# Estimates from a network trained on simulations for known or invented materials (not calculations)

1. Mo$_{3}$Te$_{4}$(10-11)/PtS(110) stack: ML-r²SCAN+rVV10 with HSE06 band edges (remark: this method failed a lab check) n-type SBH 0.92 eV
2. Fd-3m LaRh2(111) on P63mc AlN(11-20), fit 2: ML-r²SCAN+rVV10 with HSE06 band edges (remark: this method failed a lab check) n-type SBH 2.78 eV
3. Pt$_{3}$Ge$_{2}$(100)/AgCoO$_{2}$(10-10) stack: ML-r²SCAN+rVV10 with HSE06 band edges (remark: this method failed a lab check) n-type SBH 1.20 eV
4. BaMoO$_{3}$(111)/cubic ZrO$_{2}$(111) stack, fit 2: ML-r²SCAN+rVV10 with HSE06 band edges (remark: this method failed a lab check) n-type SBH 0.88 eV
5. TiC(100)/CuNbO$_{3}$(110) stack: ML-r²SCAN+rVV10 with HSE06 band edges (remark: this method failed a lab check) n-type SBH 0.77 eV
6. TiAl$_{3}$(001)/MgWO$_{4}$(010) stack: ML-r²SCAN+rVV10 with HSE06 band edges (remark: this method failed a lab check) n-type SBH 0.33 eV
7. AuSn(10-11)/rhombohedral BaTiO$_{3}$(11-20) stack: ML-r²SCAN+rVV10 with HSE06 band edges (remark: this method failed a lab check) n-type SBH 0.33 eV
8. FeB(110)/BP(110) stack: ML-r²SCAN+rVV10 with HSE06 band edges (remark: this method failed a lab check) n-type SBH 1.23 eV
9. NiSb(10-10)/SnF$_{3}$(111) stack, fit 2: ML-r²SCAN+rVV10 with HSE06 band edges (remark: this method failed a lab check) n-type SBH 1.70 eV
10. Fm-3m InTe(110) on Ia-3 Lu2O3(110): ML-r²SCAN+rVV10 with HSE06 band edges (remark: this method failed a lab check) n-type SBH 2.48 eV
11. NiGe(101)/BeO(0001)A stack: ML-r²SCAN+rVV10 with HSE06 band edges (remark: this method failed a lab check) n-type SBH 5.17 eV
12. P42/mnm RuO2(101) on I-42m Cu2ZnGeSe4(001): ML-r²SCAN+rVV10 with HSE06 band edges (remark: this method failed a lab check) n-type SBH 0.33 eV
13. Im-3m Nb(100) on P4mm PbTiO3(100): ML-r²SCAN+rVV10 with HSE06 band edges (remark: this method failed a lab check) n-type SBH 0.32 eV
14. Ni$_{3}$P(100)/Ba$_{3}$In$_{2}$O$_{6}$(001) stack: ML-r²SCAN+rVV10 with HSE06 band edges (remark: this method failed a lab check) n-type SBH -0.18 eV
15. NiSb(10-11)/GeSe(100) stack: ML-r²SCAN+rVV10 with HSE06 band edges (remark: this method failed a lab check) n-type SBH 0.66 eV
16. NiAl(111)/AgInTe$_{2}$(110) stack, fit 2: ML-r²SCAN+rVV10 with HSE06 band edges (remark: this method failed a lab check) n-type SBH 0.06 eV